Neural-network predictions for known or invented materials (not calculations):

According to ML-r2SCAN+rVV10 with HSE06 band edges, C on Bi's site in La3Au3Bi4 (I-43d) (in the growth that favours it most) (remark: further charges may be stable) has an E_f(q = 0, EF = E_VBM) of 4.3 eV.
According to ML-r2SCAN+rVV10 with HSE06 band edges, antisite selenium on the sulfur sublattice (SeS) in tungsten sulfoselenide (P-6m2, no. 187) (in the growth that favours it most) (remark: further charges may be stable) has an E_f(q = 0, EF = E_VBM) of -0.1 eV.
According to ML-r2SCAN+rVV10 with HSE06 band edges, silicon substituting for aluminum (SiAl) in ordered CuIn0.5Al0.5Te2 (I-42m, no. 121) (in the growth that favours it most) (remark: further charges may be stable) has an E_f(q = 0, EF = E_VBM) of 1.1 eV.
At the ML-r2SCAN with HSE06 band edges level, the oxygen self-interstitial (O_{i}) in SnAs2O7 (C2/c, no. 15) (in the growth that favours it most) (remark: further charges may be stable) shows an E_f(q = 0, EF = E_VBM) of 3.4 eV.
According to ML-r2SCAN with HSE06 band edges, Na on Ca's site in CaB2C2 (Cmce) (in the growth that favours it most) (remark: further charges may be stable) has an E_f(q = 0, EF = E_VBM) of 1.7 eV.
According to ML-r2SCAN with HSE06 band edges, S on F's site in KAsF6 (R-3m) (in the growth that favours it most) (remark: further charges may be stable) has an E_f(q = 0, EF = E_VBM) of 2.0 eV.
At the ML-r2SCAN+rVV10 with HSE06 band edges level, carbon substituting for sulfur (CS) in Mg3Se2S (Cc, no. 9) (in the growth that favours it most) (remark: further charges may be stable) shows an E_f(q = 0, EF = E_VBM) of 3.7 eV.
According to ML-r2SCAN with HSE06 band edges, magnesium substituting for yttrium (MgY) in BaY4Si5O17 (P21/m, no. 11) (in the growth that favours it most) (remark: further charges may be stable) has an E_f(q = 0, EF = E_VBM) of 2.0 eV.
At the ML-r2SCAN with HSE06 band edges level, interstitial Cs in CsBeP (P4/nmm) (in the growth that favours it most) (remark: further charges may be stable) shows an E_f(q = 0, EF = E_VBM) of 4.0 eV.
According to ML-r2SCAN with HSE06 band edges, promethium substituting for strontium (PmSr) in strontium germanate (C2/c, no. 15) (in the growth that favours it most) (remark: further charges may be stable) has an E_f(q = 0, EF = E_VBM) of 1.4 eV.
At the ML-r2SCAN with HSE06 band edges level, an interstitial hydrogen atom (H_{i}) in cadmium sulfide (Fm-3m, no. 225) (in the growth that favours it most) (remark: further charges may be stable) shows an E_f(q = 0, EF = E_VBM) of 1.6 eV.
At the ML-r2SCAN+rVV10 with HSE06 band edges level, N on Te's site in Ag2Al2TeSe3 (C2) (in the growth that favours it most) (remark: further charges may be stable) shows an E_f(q = 0, EF = E_VBM) of 3.3 eV.
According to ML-r2SCAN+rVV10 with HSE06 band edges, oxygen substituting for phosphorus (OP) in ordered GaAs0.75P0.25 (P-43m, no. 215) (in the growth that favours it most) (remark: further charges may be stable) has an E_f(q = 0, EF = E_VBM) of 2.7 eV.
According to ML-r2SCAN with HSE06 band edges, fluorine substituting for oxygen (FO) in lithium orthogermanate (Cmcm, no. 63) (in the growth that favours it most) (remark: further charges may be stable) has an E_f(q = 0, EF = E_VBM) of 2.5 eV.
At the ML-r2SCAN+rVV10 with HSE06 band edges level, a vacant silicon site (VSi) in CaGeSiS4 (Pbcn, no. 60) (in the growth that favours it most) (remark: further charges may be stable) shows an E_f(q = 0, EF = E_VBM) of 2.6 eV.
At the ML-r2SCAN+rVV10 with HSE06 band edges level, carbon substituting for sulfur (CS) in BiMgS2 (Pnma, no. 62) (in the growth that favours it most) (remark: further charges may be stable) shows an E_f(q = 0, EF = E_VBM) of 4.1 eV.
According to ML-r2SCAN with HSE06 band edges, iron substituting for gallium (FeGa) in Ga2Si2O7 (P21/c, no. 14) (in the growth that favours it most) (remark: further charges may be stable) has an E_f(q = 0, EF = E_VBM) of 0.2 eV.
According to ML-r2SCAN with HSE06 band edges, the tellurium self-interstitial (Te_{i}) in CdSiTe3 (P1, no. 1) (in the growth that favours it most) (remark: further charges may be stable) has an E_f(q = 0, EF = E_VBM) of 1.4 eV.
At the ML-r2SCAN with HSE06 band edges level, Ga on Ca's site in Ca2Ga2Si2O9 (P-1) (in the growth that favours it most) (remark: further charges may be stable) shows an E_f(q = 0, EF = E_VBM) of 2.3 eV.
At the ML-r2SCAN with HSE06 band edges level, a vacant sulfur site (VS) in cobalt phosphosulfide (P21/c, no. 14) (in the growth that favours it most) (remark: further charges may be stable) shows an E_f(q = 0, EF = E_VBM) of 2.8 eV.
According to ML-r2SCAN+rVV10 with HSE06 band edges, a vacant cadmium site (VCd) in Tl2CdSnS4 (Pc, no. 7) (in the growth that favours it most) (remark: further charges may be stable) has an E_f(q = 0, EF = E_VBM) of 1.5 eV.
According to ML-r2SCAN+rVV10 with HSE06 band edges, antisite zinc on the strontium sublattice (ZnSr) in SrZn2As2 (P-3m1, no. 164) (in the growth that favours it most) (remark: further charges may be stable) has an E_f(q = 0, EF = E_VBM) of 0.9 eV.
At the ML-r2SCAN+rVV10 with HSE06 band edges level, interstitial H in Cs2Mg3HfSe6 (P21/c) (in the growth that favours it most) (remark: further charges may be stable) shows an E_f(q = 0, EF = E_VBM) of 2.1 eV.
At the ML-r2SCAN with HSE06 band edges level, aluminum substituting for boron (AlB) in Cu2GaBS4 (I-4, no. 82) (in the growth that favours it most) (remark: further charges may be stable) shows an E_f(q = 0, EF = E_VBM) of 0.2 eV.